Wherever a method is named below, the value is a machine-learned estimate of what it would give, not a calculation or measurement. Some random noise has been added.

If you need the binding energy (neutral defects, positive = bound) for the C_Ge-S_i associate in zinc blende Si0.5Ge0.5 (F-43m, an ordered alloy), estimated HSE06 gives 0.89 eV.
The estimated HSE06 functional places the association energy (isolated defects minus complex) for neutral pair from neutral constituents for Mo_i–Pt_i in diamond cubic silicon at 1.1 eV.
We report the estimated r2SCAN relaxed separation energy per unit area for Ta₂C(011̄1) coated with Ce(001), with 0.90 ML of hydrogen at the boundary (remark: not checked against measurements) as about 2.7 J/m^2.
The entry for a nearest-neighbor Pt$_{\mathrm{i}}$–Ca$_{\mathrm{Si}}$ pair in diamond cubic Si (Fd$\bar{3}$m) records the estimated HSE06 binding energy of the complex for neutral defects (energy released on pairing) as 3.2 eV.
The entry for an overlayer of Fe(110) on HfC(001) with boron at an areal density of 8.0 nm^-2 at the buried interface (remark: this method has passed no lab check, and failed one on pairs that react) records the estimated r2SCAN+rVV10 relaxed interfacial work of separation as 3.00 J/m^2.
At the estimated r2SCAN level, the dopant segregation energy for an interstitial palladium atom at the buried interface of Zn (hcp)-covered Si(111) (remark: an idealized interface) is -1.87 eV.
For the copper–manganese complex (Cu_Si–Mn_i) in 3C-SiC (F-43m, #216), the E_bind for neutral defects (positive = bound) expected from estimated HSE06 is 3.6 eV.
When the (Moᵢ–Scᵢ) defect complex in diamond cubic silicon (Fd3̄m, #227) is treated with estimated HSE06, the binding energy (positive if they attract) (between neutral defects) is 0.8 eV.
Within the estimated HSE06 approximation, the E_b (neutral pair from neutral constituents, positive = bound) for a manganese–vacancy defect pair (Mn_i–V_C) in 3C-SiC takes the value 3.76 eV.
Note on an interface holding nitrogen at a coverage of 0.78 ML between Al(111) and Zr-ended ZrB₂(0001) (remark: this method has passed no lab check, and failed one on pairs that react): separation energy per unit area (after relaxation, impurity kept on the side that minimizes the energy) with estimated r2SCAN+rVV10 is 3.4 J/m^2.
Note that the estimated HSE06 binding energy for neutral defects (isolated defects minus complex) for Se on P's site next to interstitial Au in zinc-blende InP (F-43m) is 0.7 eV.
For the Sn(100)/Ti-ended Ti₅Si₃(0001) junction incorporating chlorine impurities at 1.4e15 cm⁻² (remark: this method has passed no lab check, and failed one on pairs that react), the interfacial work of separation at the estimated r2SCAN+rVV10 level of theory is about 0.5 J/m^2.
For the segregation energy for the Sc/Si(001) heterointerface hosting the sulfur interstitial (remark: an idealized interface), the estimated r2SCAN value is -6.0 eV.
In the estimated r2SCAN description of ZrN₀.₁₉O₁.₇₁ on SiGe₃(001) with one boron atom in place of a host Si atom at the interface (remark: an idealized interface; a learned potential made the glass), the segregation energy per dopant atom is about -0.04 eV.
Using estimated HSE06, we find that the complex binding energy for neutral pair from neutral constituents (positive means attraction) for Nb on Si's site next to vanadium on Si's site in diamond cubic Si (Fd-3m) is 2.2 eV.
Estimated incremental binding energy (separate cluster and interstitial minus the combined complex, all neutral) for an interstitial zinc atom held at the In2V complex in Si-I (estimated HSE06): 3.1 eV.
Estimated HSE06 interstitial-to-cluster binding energy for the sulfur interstitial attached to the dopant-decorated vacancy Si2V in germanium (remark: all defects neutral): 3.9 eV.
